Output of a DFT surrogate for known or invented materials (not first-principles results)

With ML-r²SCAN+rVV10, we obtain for MgGaLuSe$_4$ [I$\bar{4}$, #82] (temperature: 300 K) a lattice thermal conductivity κ$_l$ in the absence of isotopic disorder of 2.03 W/(m K).
Calculations on Sc$_4$Ni$_3$In [R$\bar{3}$m, #166] with ML-r²SCAN, quasi-harmonic to first order yield a r²SCAN orientation-averaged coefficient of linear thermal expansion at 300 K of 13.9 ppm/°C.